Values estimated by a neural network for materials that may not exist (not first-principles results):

Q: What does ML-r2SCAN+rVV10 give for the F-43m ZnSe(100)/P42/nmc HfS2(001) interface (remark: this method failed a lab check)?
A: The work of separation per unit area is 0.4 J/m².

Q: What does ML-r2SCAN+rVV10 with HSE06 band edges give for CuPd(110) on CaWO4(001) (scheelite structure)?
A: The φBn is 1.5 eV.

Q: What does ML-r2SCAN+rVV10 give for amorphous Si37Ge35Ta28 oxide (remark: a learned potential made the glass)?
A: The formation energy per atom is -2.5 eV per atom.

Task: estimate the ML-r2SCAN with HSE06's shift result for Y0.85Al0.15O1.5 glass (remark: a learned potential made the glass; this method failed a lab check).
Answer: predicted band gap energy by the Tauc method 5.3 eV

Task: estimate the ML-r2SCAN+rVV10 result for Cd(0001)/ML MoSSe (S side down).
Answer: Wad (unrelaxed) 0.5 J/m²

Q: What does ML-r2SCAN meta-GGA give for LuZnAsO [P4/nmm, No. 129] (remark: without LO-TO splitting)?
A: The maximum zone-center phonon frequency (no LO-TO splitting) is 519 cm⁻¹.

Task: estimate the ML-r2SCAN with hybrid band edges result for the amorphous Y2O3/ML WSe2 interface (remark: a learned potential made the glass; this method failed a lab check).
Answer: Ec(Y2O3) - Ec(WSe2) 2.6 eV

Task: estimate the ML-r2SCAN+rVV10 result for amorphous In43Pt34Mg23 oxide (remark: a learned potential made the glass).
Answer: formation energy per atom -1.9 eV per atom